Machine-learning estimates, not calculations

{"formula": "ZnO", "case": "La–Li defect pair (La_Zn–Li_Zn)", "xc": "ML-HSE06", "complex binding energy ((La_Zn-Li_Zn)^0 from La_Zn^1+ + Li_Zn^1-, positive = bound) [eV]": 0.64}
{"formula": "ZrSiO4", "sg": "I4_1/amd", "case": "diffusion of O-site Te via O vacancies, zircon-type, +2 charge state", "xc": "ML-r2SCAN", "migration barrier [eV]": 3.32}
{"formula": "ordered Hf0.5Zr0.5O2", "sg": "Pc", "case": "Ti–F defect pair (Ti_Hf–F_i), long-range-ordered alloy", "xc": "surrogate HSE06", "remark": "shallow levels aren't counted", "(0/1+) donor level above the valence band [eV]": 0.74}
{"formula": "hafnon (HfSiO4)", "case": "La–H defect pair (La_Si–H_i)", "xc": "estimated HSE06", "complex binding energy (neutral defects, positive = bound) [eV]": 5.68}
{"formula": "Si2N2O", "sg": "Cmc21", "case": "Nb on Si's site next to interstitial C", "xc": "surrogate HSE06", "complex binding energy (n-type limit, EF = Ec, positive = bound) [eV]": -0.26}
{"formula": "ZrO2", "sg": "P4_2/nmc", "case": "diffusion of O-site I via O vacancies, tetragonal, +1 charge state", "xc": "ML-r2SCAN", "migration barrier [eV]": 2.94}
{"formula": "BeO", "sg": "P6_3mc", "case": "diffusion of O-site F via O vacancies, wurtzite, +1 charge state", "xc": "ML-HSE06", "migration barrier [eV]": 4.81}
{"formula": "diamond (C)", "case": "Ag–S defect pair (Ag_C–S_C)", "xc": "ML-estimated HSE06", "complex binding energy (neutral defects, positive = bound) [eV]": 6.8}